compound & space group & method & estimated band gap [eV] \\
\hline
rhombohedral In3AsSe3 & #160 & ML-r2SCANh & 1.23 \\
triclinic La5Ac5Na2Se8S8 & #2 & ML-PBEsol & 1.85 \\